Estimated by a model fitted to DFT

Within ML-predicted r²SCAN+rVV10, tetragonal Zr3Si(110)/cubic MgAu(110) is found to have a work of separation per unit area of 2.8 J/m^2.
cubic Sc4C3(110)/cubic K2SnCl6(110) was studied in ML-predicted r²SCAN+rVV10, where its work of separation per unit area equals 1.9 J/m^2.
cubic YB12(100)/orthorhombic NiGe(001) was studied in ML-predicted r²SCAN+rVV10, where its work of separation per unit area equals 2.5 J/m^2.
Within ML-predicted r²SCAN+rVV10, the Mg(0001)/PtSi(011) (MnP type) interface (remark: this method has passed no lab check, and failed one on pairs that react) is found to have an interface separation energy of 2 J/m^2.